Surrogate-model predictions

Formula, Method, Remark, Work of separation [J/m²]
cubic SmRh(110) with a tetragonal Nb3Si(100) overlayer, ML-r²SCAN+rVV10, -, 3.14
Pm-3m YPd3(100) on P21/c MoO2(010), ML-r²SCAN+rVV10, -, 2.17
tetragonal boron arsenate (100) with a cubic cobalt monosilicide (100) overlayer, ML-r²SCAN+rVV10, this method failed a lab check: work of separation, 0.6
Cu(111) on TiSi2(010) (C54 structure), ML-r²SCAN+rVV10, "this method has passed no lab check, and failed one on pairs that react", 3.02
orthorhombic zirconium digermanide (010) with a cubic PdGa(110) overlayer, ML-r²SCAN+rVV10, -, 2.57
trigonal magnesium iodide (01-11) with an orthorhombic ruthenium diboride (001) overlayer, ML-r²SCAN+rVV10, this method failed a lab check: work of separation, 1.1
cubic hafnium nitride (100) with a cubic TbMg(111) overlayer, ML-r²SCAN+rVV10, -, 1.82
orthorhombic AlInN2(010) [wurtzite (10-10)] with an orthorhombic Y4C5(010) overlayer, ML-r²SCAN+rVV10, this method failed a lab check: work of separation, 2.29